Surrogate-model predictions

Task: estimate the estimated DFT-HSE06 result for Sc on Hf's site next to interstitial K in monoclinic HfO2 (P21/c).
Answer: pair binding energy (Sc$_{Hf}^{-}$ + K$_{i}^{+}$ ⇌ (Sc$_{Hf}$–K$_{i}$)$^{0}$, positive if bound) 0.55 eV

Task: estimate the ML-DFT-HSE06 result for Fe on Ga's site next to interstitial Ga in wurtzite GaN (P63mc).
Answer: pair binding energy (Fe$_{Ga}^{0}$ + Ga$_{i}^{3+}$ ⇌ (Fe$_{Ga}$–Ga$_{i}$)$^{3+}$, positive if bound) 1.03 eV

Task: estimate the ML-DFT-HSE06 result for In substituting for Ti complexed with Zn substituting for Ti in rutile TiO$_2$.
Answer: pair binding energy (In$_{Ti}^{+}$ + Zn$_{Ti}^{0}$ ⇌ (In$_{Ti}$–Zn$_{Ti}$)$^{+}$, positive if bound) 0.46 eV

Q: What does surrogate DFT-HSE06 give for B substituting for Si complexed with La substituting for Si in β-Si$_3$N$_4$ (remark: shallow levels aren't counted)?
A: The (0/-) CTL above the VBM is 1.29 eV.